The numbers that follow are not calculations or measurements: all are machine-learned estimates of what the specified method would give. Some random noise has been added.

With exchange and correlation described by ML-HSE06, the total binding energy (fully separated minus clustered, neutral charge states throughout) for the InC3V cluster in Ge is 0.9 eV.
Result for Fe at an interstitial site with an extra Ru atom between lattice sites as its nearest neighbour in bixbyite Sc2O3, ML-HSE06 level, binding energy (neutral pair relative to its separate neutral parts, positive if bound): 0.6 eV.
At the ML-r2SCAN level, the relaxed interfacial work of separation for Au(001) on CoSi(110) (FeSi structure) with Al at 9.8 atoms per nm² where the two meet (remark: not checked against measurements) is 1.9 J/m2.
Based on ML-HSE06, the pairwise binding energy for a pair of adjacent defects in C (Fd-3m) comprising the Sn-on-C substitution and an extra Nb atom between lattice sites (remark: all defects neutral) is estimated at about 2.13 eV.
Based on ML-HSE06, the pairwise binding energy for the nearest-neighbour pair of the Nb interstitial and an extra Mo atom between lattice sites in monoclinic ZrO2 (remark: all defects neutral) is estimated at 0.7 eV.
Entry for Se on the O sublattice and the Sb_Ti substitutional defect side by side in anatase TiO2 (remark: all defects neutral): ML-HSE06 pairwise binding energy = 0.06 eV.
Density functional theory with ML-HSE06 puts the pair binding strength (energy by which the neutral pair lies below its separate neutral constituents) for Ag occupying one Si site and a single Mo interstitial side by side in Si at 1.9 eV.
Modelling Ga substituting for Ge with Sr substituting for Ge as its nearest neighbour in SiGe with ML-HSE06, one finds that the pair dissociation energy (energy needed to split the neutral pair into isolated neutral defects) is 0.74 eV.
What does ML-HSE06 give for the trapping energy (energy released when the neutral cluster binds one more neutral interstitial) of a vacancy with two Te on neighbouring lattice sites in germanium after capturing an extra Mn atom between lattice sites? about 2.74 eV.
The segregation energy per atom (most stable interface position minus a position inside the semiconductor) for the Ir2Si/Si(111) heterointerface hosting B at an interstitial site (remark: an idealized interface), according to ML-r2SCAN, is -3.8 eV.
Entry for SiGe (F-43m) containing interstitial Pt and Ag occupying one Ge site as nearest neighbours: ML-HSE06 pair binding energy (neutral charge states, negative if unbound) = about 1.71 eV.
The table lists the ML-r2SCAN energy of segregation (dopant at the optimal interface site minus dopant in the semiconductor) for LaRh2 (relaxed from COD 1539384) on SiGe(001) with the Li interstitial at the interface (remark: an idealized interface) as -0.63 eV.
For Nb substituting for Si directly beside Ba on the Ge sublattice in SiGe, ordered as zinc blende (the real alloy is random), the pair stabilization energy (energy saved by combining two neutral defects into a neutral complex) at the ML-HSE06 level of theory is 3.4 eV.
Q: What is the ML-r2SCAN film-substrate work of separation (including relaxation, with the impurity remaining on the surface where it is more stable) for the Ru(0001)/PdCoO2(01-12) (delafossite structure) boundary decorated with an amount of N equivalent to 3/4 ML (remark: not checked against measurements)? A: 1.0 J/m².
The entry for Sr(001)/Zr-ended ZrB2(0001) (aluminium diboride structure) with 8.7e14 atoms/cm² of S between film and substrate (remark: this method has passed no lab check, and failed one on pairs that react) records the ML-r2SCAN+rVV10 relaxed work of separation (cost per unit area of detaching the film, with the impurity on the more favourable face) as 0.9 J/m2.
Next is the interface between Mo(110) and N-ended Ta2N(11-21) (ε-Fe2N structure) containing H at a coverage of 0.88 ML (remark: not checked against measurements), where ML-r2SCAN puts the work of separation at 1.9 J/m².
The complex binding energy (sum of the two neutral formation energies minus that of the neutral pair) obtained with ML-HSE06 for the Ni_Al substitutional defect paired with Co substituting for Al at nearest-neighbour distance in LaAlO3 is 0.7 eV.
